Formula	Symmetry	Functional	Plasma frequency [eV]
Zn2Cu10Ge5Au3	Pnma	ML-r2SCAN	4.43